{"formula": "Ca2ZrTiSi2O10", "sg": "P-1", "case": "(-212) surface", "xc": "ML-r2SCAN", "ionisation energy [eV]": 6.7}